Estimates for ideal, clean interfaces

* Cu(001) on RhSi(110) (FeSi structure): ML-predicted r2SCAN+rVV10 (remark: this method has passed no lab check, and failed one on pairs that react) interface separation energy 2.94 J m⁻²
* P-3m1 discandium carbide (10-10)/I-42d copper indium diselenide (101): ML-predicted r2SCAN+rVV10 (remark: this method failed a lab check: work of separation) work of separation per unit area 2.24 J m⁻²
* P4/nmm Ta$_2$Se(001)/Fd-3m YNi$_2$(100): ML-predicted r2SCAN+rVV10 work of separation per unit area 1.48 J m⁻²
* P4$_2$/mnm iridium oxide (110)/F-43m DyNiSb(100): ML-predicted r2SCAN+rVV10 (remark: this method failed a lab check: work of separation) work of separation per unit area 3.37 J m⁻²
* P6/mmm LaZn$_5$(0001)/P6/mmm ThIr$_5$(0001): ML-predicted r2SCAN+rVV10 work of separation per unit area 5.1 J m⁻²
* Fd-3m SrPd$_2$(100)/I4/mmm Sr$_4$P$_2$O(001): ML-predicted r2SCAN+rVV10 (remark: this method failed a lab check: work of separation) work of separation per unit area 1.53 J m⁻²
* Fm-3m copper(111)/4H silicon carbide (0001)A: ML-predicted r2SCAN+rVV10 (remark: this method failed a lab check: work of separation) work of separation per unit area 3.43 J m⁻²
* Fm-3m cobalt(100)/Im-3m sodium(111): ML-predicted r2SCAN+rVV10 work of separation per unit area 1.42 J m⁻²